Predictions of a model fitted to DFT for real and hypothetical materials (not simulated directly).

At the ML-r2SCAN level, tetragonal CoLa2Al (space group P4/mmm) shows a spin polarisation at Fermi level of 4 %.

According to ML-r2SCAN, tetragonal Sr2Al7Ag (space group P4mm) has a width of hyperbolic range of 0.105 eV.

According to ML-r2SCAN, tetragonal Mg8Pt3Ag (space group P4/mmm) has an interband ε2 (1 eV) of 28.9.

At the ML-r²SCAN+rVV10 level, Sr9U3Zn2FeS18 (space group R-3c) (at 300 K) shows a four phonon percent of heat carrying phonons scattering of 7.7.

At the ML-r2SCAN level, hexagonal DyEr7Al4C4 (space group P63/mmc) shows a states at Fermi level of 0.411 per eV per atom.

At the ML-r2SCAN level, monoclinic Ca6AlBiIrAu11 (space group C2/m) shows a reflectance (650 nm) of 59.0 %.

At the ML-r2SCAN level, monoclinic Sr2CoCu (space group P21/m) shows a transverse sound speed of 1.87 km/s.

According to ML-r2SCAN, tetragonal Ta4MoPd (space group P4/mmm) has a universal anisotropy index of 0.230.